{"compound": "Li₄MgPt", "space_group": "P6/mmm", "method": "ML-r²SCAN", "predicted energy gap [eV]": 0.00}